Estimated by a model fitted to DFT

estimated HSE06 predicts that Hf on Ga's site next to Mg on Ga's site in alpha-GaN has a binding energy of the complex formed via Hf_Ga(+1) + Mg_Ga(-1) → Hf_Ga–Mg_Ga(0) of 0.54 eV.

ML-HSE06 gives Cu on the Hf sublattice immediately neighbouring a single Co interstitial in ferroelectric orthorhombic HfO2 a pair binding energy (Cu_Hf(0) + Co_i(+3) → Cu_Hf–Co_i(+3)) of 1.26 eV.

ML-predicted HSE06 gives Se on As's site next to Si on As's site in zinc-blende GaAs an equilibrium binding energy at the conduction band's bottom of 0.28 eV.

surrogate HSE06 predicts that the In_Si-Cl_i complex in silicon has a binding energy (positive if they attract) (between neutral defects) of 1.66 eV.

ML-HSE06 gives the 1NN complex of the Li-on-In substitution with the Be-on-In substitution in InGaZnO4 (space group P2/m) (an ordered alloy) a defect-pair binding energy for Be_In(0) + Li_In(0) → Be_In–Li_In(0) of 0.92 eV.

estimated HSE06 predicts that the Ba-on-Al substitution directly beside the O_i defect in α-Al2O3 (space group R-3c) has a complex binding energy for total charge +1 of 1.47 eV.

surrogate HSE06 predicts that the Sr_Zr-Ta_Zr complex in baddeleyite (ZrO2) has a reaction energy gain for Sr_Zr(-2) + Ta_Zr(0) → Sr_Zr–Ta_Zr(-2) of 0.13 eV.

surrogate HSE06 gives a nearest-neighbor pair of interstitial carbon and manganese substituting for zinc in wurtzite ZnO a binding energy (positive if they attract) (Mn_Zn(0) + C_i(+2) → Mn_Zn–C_i(+2)) of 0.47 eV.